Compound  Symmetry  Case  Theory  Remark  Result
K2Zn3S4  #72  -  ML-DD-r2SCANH with spin-orbit coupling  -  estimated band gap 4.76 eV
KSr3Ta4O12  P4/mmm  (101) surface  ML-r2SCAN  -  E_ads(O) from r2SCAN -2.56 eV
Tl3WO3F3  #146  -  ML-r2SCAN  -  shear modulus μ 9.0 GPa
YPtGa2  #63  -  ML-r2SCAN  -  formation enthalpy -1.00 eV atom⁻¹
Ca2Po5Cl2  #63  -  ML-r2SCAN+rVV10  -  estimated band gap 0.00 eV
Ca3Cu3Ga8  #12  -  ML-r2SCAN  -  estimated band gap 0.00 eV
Cu2CdGeTe4  #121  interstitial Cu diffusion, ion charge: 1, path: the easiest  ML-HSE06 on a learned potential's paths  -  migration barrier 0.25 eV
a-BaO–ZrO2 (91 mol% BaO, 9 mol% ZrO2)  -  -  ML-r2SCAN  a learned potential made the glass  DC dielectric constant 17.9
Zr3GaC  Pm-3m  -  ML-r2SCAN  -  shear modulus μ 80 GPa
HfNbMn4  #186  -  ML-r2SCAN, quasi-harmonic to first order  -  mean linear thermal expansion coefficient at 300 K from r2SCAN 10.3 ppm/°C
Sr3Mg2Ga9  #166  -  ML-r2SCAN  -  formation enthalpy -0.38 eV atom⁻¹
Ag2GeTeS2  #36  -  ML-r2SCAN  -  effective hole mass 1.04 mₑ
Mo2C/ZnO(10-10)  -  -  ML-r2SCAN with HSE06 band edges  this method failed a lab check  n-type barrier height -0.02 eV
YF3(111) with a Pt3Sn(111) overlayer  -  -  ML-r2SCAN+rVV10 with HSE06 band edges  -  n-type barrier height 4.79 eV
KSb  #14  Sb-site C (C(Sb))  ML-r2SCAN+rVV10 with HSE06 band edges  further charges may be stable  acceptor ionization energy (0/−) 1.00 eV
Sc3Ru3C  Fd-3m  Ru and Sc on each other's sites, charge: 0  ML-r2SCAN  -  energy required to interchange two atoms on nearby lattice sites 2.77 eV
layered boron nitride-structured BN(0001) with a La(111) overlayer  -  -  ML-r2SCAN+rVV10  this method failed a lab check  interface separation energy 0.53 J/m²
PtCu6(0001)  #166  -  ML-r2SCAN  -  work function Φ 4.90 eV
BaSn3Te4  #146  -  ML-r2SCANh  without LO-TO splitting  maximum zone-center phonon frequency (no LO-TO splitting) 142 cm⁻¹
Ta63VN64  #225  -  ML-HSE06  -  estimated band gap 0.00 eV
In2CoSn5  #122  -  ML-r2SCAN  -  formation enthalpy 0.14 eV atom⁻¹
Y2Mg7Sc2Al4Au8  #6  -  ML-r2SCAN  -  bare plasma frequency ω_pl 3.63 eV
Sr6Pb2O  P-62m  -  ML-r2SCAN  -  estimated band gap 0.00 eV
a-HfO2–MgO–Ga2O3 (88.1 mol% HfO2, 8.3 mol% MgO, 3.6 mol% Ga2O3)  -  -  ML-r2SCAN+rVV10  a learned potential made the glass  elastic modulus 148 GPa